Estimates, from a fitted model

For each compound: ML-estimated elastic constant C11 [GPa]; ML-estimated incompressibility [GPa]; ML-estimated formation enthalpy [eV/atom]
Te3B is 39 22.0 -0.01
LuSiZn2 is 170 87 -0.49
HoRh2B2C is 300 208 -0.62
La0.74B0.26 is 63 38.0 -0.21
ReCaCsNCl7 is 23 13.4 -1.46
Er0.92Ho0.08 is 80 44.3 -0.09
Al0.83Zn0.17 is 110 76 -0.03
Fe2Tm2BaO7 is 260 152 -2.95
Ta0.8Te0.2 is 230 105 -0.17
BiCF4 is 42 25.6 -1.79
CaBr2O6 is 61 30.0 -0.78
Sr3Na3BSb4 is 53 28.3 -0.67
DyAsS4 is 77 43.2 -1.00
BaCs2F4 is 52 29.8 -3.42
Ti2Ho2S7 is 130 83 -1.84
Zn2NaCl5 is 28 16.1 -1.60